Machine-learning estimates, not calculations

crystal	functional	remark	work of interfacial separation [J/m2]
I4/m Nb5Te4(100) on P-4m2 CdZnTe2(112) [zincblende (110)]	surrogate r²SCAN+rVV10	this method failed a lab check: work of separation	0.18
P-6m2 MoC(11-20) on P41212 TeO2(101)	surrogate r²SCAN+rVV10	this method failed a lab check: work of separation	2.04